Approximate values: calculated results with some random noise added.

Going by approximate DFT-r2SCAN, the ε(−/3−) − Ev for C on O's site next to Ta on Hf's site in HfO2 (Pca21) should be 4.79 eV.
In approximate DFT-HSE06, the ε(0/−) − Ev associated with a pair made of a C atom occupying an Al lattice site and a vacant Al site in corundum (Al2O3) is about 1.83 eV.
Estimated ε(+/0) − Ev for Ag on Zn's site next to In on Zn's site in wurtzite ZnO (P63mc) (approximate DFT-r2SCAN): about 0.1 eV.
The ε(2+/+) − Ev that approximate DFT-HSE06 assigns to a pair made of an O atom occupying a N lattice site and a vacant N site in h-BN (P63/mmc, #194) (remark: O_N–v_N(+1) has rearranged away from the named sites; O_N–v_N can rearrange into a lower defect) is about 1.93 eV.
For a vacant Zr site in zircon-type ZrSiO4 (remark: the host may rearrange around v_Zr(0)), we find the approximate DFT-r2SCAN ε(0/2−) − Ev to be 1.1 eV.
[approximate PBE0] The ε(3+/2+) − Ev for a pair made of a N atom occupying an O lattice site and a Si atom occupying a Sc lattice site in cubic Sc2O3 is about 2.3 eV.
The ε(+/0) − Ev obtained with approximate DFT-r2SCAN for Sb on Sn's site next to a vacancy of Sn in rutile SnO2 (P42/mnm) (remark: Sb_Sn–v_Sn(+1) can rearrange into a lower defect; the host may rearrange around Sb_Sn–v_Sn(+1); the host may rearrange around Sb_Sn–v_Sn(0); Sb_Sn–v_Sn can rearrange into a lower defect) is 0.64 eV.
Checked the approximate DFT-r2SCAN ε(+/0) − Ev for a pair made of a Li atom occupying a Ga lattice site and a N atom occupying an O lattice site in monoclinic Ga2O3 and got about 1.66 eV.
What does approximate DFT-HSE06 give for the ε(0/−) − Ev of a pair made of a S atom occupying a C lattice site and a vacant Si site in 4H-SiC (remark: S_C–v_Si can rearrange into a lower defect)? 1.82 eV.
With the approximate DFT-r2SCAN functional, the ε(2+/0) − Ev for a pair made of an As atom occupying a Si lattice site and an interstitial H atom in quartz (SiO2) (P3221, #154) (remark: As_Si–H_i(+2) is lower with its parts further apart) works out to 0.88 eV.
If approximate DFT-r2SCAN is used for Cl on C's site next to interstitial F in 4H-SiC (P63mc), the resulting ε(+/0) − Ev is 2.08 eV.
